Estimated by a model fitted to DFT

With estimated HSE06, we obtain for substitutional Ba on the Ga sublattice paired with a W atom occupying a Ga site in β-Ga2O3 a pair binding energy for a Fermi level at the conduction band's bottom of 0.08 eV.